# Surrogate-model predictions for known or invented materials (not simulated directly)

[ML-r2SCAN+rVV10] Ti15Te25Ir3Se2 [Imma]: density of states at the Fermi energy = 0.41 per eV per atom
[ML-r2SCAN shifted to the HSE06 gap] Sr2O5Te [C2/c]: direct-transition absorption coefficient α(589 nm) = 0 per μm